compound	space group	theory	result
LaAg₃	C2/m	ML-r²SCAN	ε_2 at 0.5 eV excluding the intraband (Drude) term 71
Nb₅Ru₄B	P2₁/m	ML-r²SCAN	wavelength of the reflectance dip 546 nm